{"compound": "In (101)/KBr (110) interface", "method": "ML-r2SCAN+rVV10 with HSE06 band edges", "ΦBn [eV]": 2.18}
{"compound": "monoclinic NbCrTe5", "space_group": "P2_1/m, no. 11", "method": "ML-r2SCAN+rVV10", "Drude plasma energy ħΩ_p [eV]": 2.01}